ML-r²SCAN+U predicts that K2LaSb3O10 (space group #2) has a mh* of 7.8 m_e.

an ML model of a dielectric-dependent hybrid + spin-orbit coupling predicts that the β-AlInxGa1−xO3 (x = 0.5)/β-(InxGa1−x)2O3 (x = 0.125) interface on β-AlIn0.5Ga0.5O3(010) (remark: this method failed a lab check) has a conduction band offset ΔEc (positive if lower in β-AlIn0.5Ga0.5O3) of -0.28 eV.

ML-r²SCAN+rVV10 gives a dilute As solute in Sb (space group R-3m) a heat of solution with respect to the pure elemental solute of 0.11 eV.

ML-DFT (r2SCAN) gives Ga3Cu on an a-SiO2 substrate (remark: a learned potential made the glass) a work of adhesion Wad for rigid separation of 0.11 J/m2.

ML-DFT (r2SCAN) gives the (110) surface of Co5Te4 (space group #87) an electron work function of 4.42 eV.

ML-r²SCAN+rVV10 with HSE06 band edges predicts that the Cd(10-10)/1L MoSe2 contact (remark: this method failed a lab check) has an n-SBH of 0.55 eV.

ML-hybrid DFT (HSE06) predicts that the (111) surface of Na2VO(P2O7) (space group P4bm) (from the bulk band edges) has a VBM depth below vacuum of 7.39 eV.

ML-DFT (LDA) predicts that the (011) surface of SrCa2Be2ZnSi3 (space group #63) has an electron work function of 3.76 eV.